a-SiO2/Be3Sn interface; ML-r2SCAN meta-GGA (remark: a learned potential made the glass; this method failed a lab check); effective work function (EWF) 4.01 eV
a-ZrO2/crystalline Ta3Sc interface; ML-r2SCAN meta-GGA (remark: a learned potential made the glass; this method failed a lab check); effective work function (EWF) 3.61 eV
a-ZrO2/W3Be interface; ML-r2SCAN meta-GGA (remark: a learned potential made the glass; this method failed a lab check); effective work function (EWF) 4.03 eV
FeLu on amorphous Al2O3; ML-r2SCAN meta-GGA (remark: a learned potential made the glass; this method failed a lab check); effective work function (EWF) 3.40 eV